Values estimated by a neural network

[ML-r2SCAN+rVV10] Ac2AgSbSe5 in Pnma, single Ac ↔ Sb site swap, charge: 0: site-exchange energy for two neighboring atoms = 0.31 eV
[ML-r2SCAN+rVV10 with HSE06 band edges] cubic perovskite RbCaF3(100)/orthorhombic PtGeSe(010): valence band offset (RbCaF3 relative to PtGeSe) = -2.71 eV
[ML-DFT (r2SCAN)] amorphous Ir64B36 oxide (remark: a learned potential made the glass): zero-frequency dielectric constant = 10.5
[ML-r2SCAN with HSE06 band edges] CuBeGaSe3 (copper beryllium gallium selenide) in Cm, point defect Mg_Be, growth conditions giving the lowest defect formation energy (remark: further charges may be stable): formation energy (E_F = E_g/2) = 0.10 eV
[ML-HSE06+D3] Co-Bi compound CoBi in F-43m (remark: without LO-TO splitting): ω_max(Γ) = 212 1/cm
[an ML model of a dielectric-dependent hybrid + spin-orbit coupling] KNbO3/Ba0.5Sr0.5Hf0.25Ti0.75O3 interface on a (001) YLuO3 substrate (remark: this method failed a lab check): valence band offset (KNbO3 relative to Ba0.5Sr0.5Hf0.25Ti0.75O3) = 0.07 eV
[ML-DFT (r2SCAN)] VB2 on c-BN(110): interfacial energy γ = 4.10 J/m^2
[ML-DFT (r2SCAN)] a-SiO2/(C,Sm)O_x/a-HfO2 (C:Sm = 75:25 in the interlayer) (remark: a learned potential made the glass; this method failed a lab check; the HfO2 is largely crystalline): ΔVt = -0.551 V
[ML-r2SCAN+D4] DyGeH3CO3 in R-3: enthalpy of formation = -1.58 eV atom⁻¹
[ML-r2SCAN+U] NaMoO(PO4) in C2/c: electron effective mass m* = 0.92 m_0
[ML-DFT (r2SCAN)] Ba6MgSn(BO3)6 in R-3: electron effective mass m* = 0.73 m_0
[ML-DFT (r2SCAN)] Sc2BN(001) slab in Cmcm: vacuum work function = 2.99 eV
[ML-DFT (r2SCAN)] Sn2B2O5 in R-3m, at 300 K: lattice thermal conductivity κ_l in the absence of isotopic disorder = 2.41 W/(m·K)
[ML-DFT (r2SCAN)] non-crystalline Al–C (63 at.% Al and 37 at.% C, ρ = 2.476 g/cm³) (remark: a learned potential made the glass): zero-frequency dielectric constant = 14.9
[ML-hybrid DFT (HSE06)] Ti2Si20H22Br4OF10 in P-1: ε_∞ = 3.63
[ML-r2SCAN+rVV10] amorphous Si47Co25Na20Pb8 oxide (remark: a learned potential made the glass): Young's modulus E = 55 GPa